Machine-learning estimates, not calculations

[surrogate r2SCAN+rVV10] TmAu(111) (Pm-3m)/Co2MnSn(111) (Fm-3m) stack: work of separation W_sep = 3.31 J m⁻²
[surrogate r2SCAN+rVV10] W2C(101) (Pbcn)/PbF2(111) (Fm-3m) stack (remark: this method failed a lab check: work of separation): work of separation W_sep = 1.47 J m⁻²
[surrogate r2SCAN+rVV10] CuAu(101) on ZrO2-ended BaZrO3(001) (cubic perovskite structure) (remark: this method failed a lab check: a work of adhesion's change between two substrates): work of separation W_sep = 1.08 J m⁻²
[surrogate r2SCAN+rVV10] TiSi(110) (FeB structure)/Ni(001) interface (remark: this method has passed no lab check, and failed one on pairs that react): work of separation W_sep = 4.45 J m⁻²
[surrogate r2SCAN+rVV10] SrMg(100) (Pm-3m)/Cu3Au(100) (Pm-3m) stack: work of separation W_sep = 2.48 J m⁻²
[surrogate r2SCAN+rVV10] PtSn2(111) (Fm-3m)/Rh2P(111) (Fm-3m) stack: work of separation W_sep = 1.9 J m⁻²
[surrogate r2SCAN+rVV10] Pt(111) (Fm-3m)/CuGaS2(103) (I-42d) stack (remark: this method failed a lab check: work of separation): work of separation W_sep = 2.03 J m⁻²
[surrogate r2SCAN+rVV10] TiTe2(0001) (P-3m1)/VTc(111) (Pm-3m) stack: work of separation W_sep = 1.86 J m⁻²
[surrogate r2SCAN+rVV10] P213 CoSi(100) on Fm-3m CaS(100) (remark: this method failed a lab check: work of separation): work of separation W_sep = 0.84 J m⁻²
[surrogate r2SCAN+rVV10] Cmcm YGe3(010) on P6/mmm TaB2(10-12): work of separation W_sep = 3.28 J m⁻²
[surrogate r2SCAN+rVV10] Cmcm HfSi2(001) on I4/mcm W2B(101): work of separation W_sep = 4.27 J m⁻²
[surrogate r2SCAN+rVV10] Sb2TeSe2(0001) (R3m)/PbS(100) (Fm-3m) stack: work of separation W_sep = 0.32 J m⁻²
[surrogate r2SCAN+rVV10] Ti3Al(10-10) (P63/mmc)/ZrSiO4(110) (I41/amd) stack (remark: this method failed a lab check: work of separation): work of separation W_sep = 2.15 J m⁻²
[surrogate r2SCAN+rVV10] Fm-3m NbN(100) on Pm-3m NdHg(100): work of separation W_sep = 2.06 J m⁻²
[surrogate r2SCAN+rVV10] F-43m AlP(111)A on R-3m YOF(0001): work of separation W_sep = 1.08 J m⁻²
[surrogate r2SCAN+rVV10] HfW2(111) (Fd-3m)/HfO2(111) (Fm-3m) stack (remark: this method failed a lab check: work of separation): work of separation W_sep = 2.09 J m⁻²
[surrogate r2SCAN+rVV10] HoAs(100) (Fm-3m)/SnO(001) (P4/nmm) stack (remark: this method failed a lab check: work of separation): work of separation W_sep = 0.52 J m⁻²
[surrogate r2SCAN+rVV10] LaTe(100) (Fm-3m)/Co2MnSn(100) (Fm-3m) stack: work of separation W_sep = 2.27 J m⁻²
[surrogate r2SCAN+rVV10] YSi2(11-20) (P6/mmm)/Sb2TeSe2(0001) (R3m) stack (remark: this method failed a lab check: work of separation): work of separation W_sep = 0.53 J m⁻²
[surrogate r2SCAN+rVV10] V-terminated V3Si(111) (A15 structure)/Os(0001) interface (remark: this method has passed no lab check, and failed one on pairs that react): work of separation W_sep = 5.28 J m⁻²
[surrogate r2SCAN+rVV10] Fm-3m Ir2P(110) on Pnma GeSe(100) (remark: this method failed a lab check: work of separation): work of separation W_sep = 1.47 J m⁻²
[surrogate r2SCAN+rVV10] Fm-3m ScS(100) on P63/mmc Pt2Si3(10-10): work of separation W_sep = 1.43 J m⁻²
[surrogate r2SCAN+rVV10] NbB(111) (Cmcm)/RbH(110) (Fm-3m) stack (remark: this method failed a lab check: work of separation): work of separation W_sep = 1.09 J m⁻²
[surrogate r2SCAN+rVV10] NiSi2(111) (Fm-3m)/ZnTiO3(0001) (R-3) stack (remark: this method failed a lab check: work of separation): work of separation W_sep = 1.13 J m⁻²
[surrogate r2SCAN+rVV10] LiGa(111) (Fd-3m)/Dy2O2Te(103) (I4/mmm) stack (remark: this method failed a lab check: work of separation): work of separation W_sep = 0.88 J m⁻²
[surrogate r2SCAN+rVV10] YB6(110) (Pm-3m)/TaS2(0001) (P63/mmc) stack: work of separation W_sep = 1.58 J m⁻²
[surrogate r2SCAN+rVV10] Rb2HgO2(001) (I4/mmm)/KMgH3(100) (Pm-3m) stack: work of separation W_sep = 0.25 J m⁻²
[surrogate r2SCAN+rVV10] Pd2Si(11−21) (Fe2P structure)/Sr(111) interface (remark: this method has passed no lab check, and failed one on pairs that react): work of separation W_sep = 2.12 J m⁻²
[surrogate r2SCAN+rVV10] Pnma BaBr2(001) on R-3 La4Ti3O12(0001): work of separation W_sep = 0.59 J m⁻²
[surrogate r2SCAN+rVV10] Ti3Se4(11-20) (P63/m)/Nb3Se4(11-20) (P63/m) stack: work of separation W_sep = 1.7 J m⁻²
[surrogate r2SCAN+rVV10] CoGa(110) (Pm-3m)/MgAl2O4(110) (Fd-3m) stack (remark: this method failed a lab check: work of separation): work of separation W_sep = 1.06 J m⁻²
[surrogate r2SCAN+rVV10] V(100) (Im-3m)/BiTi8O7(010) (Cmmm) stack: work of separation W_sep = 3.13 J m⁻²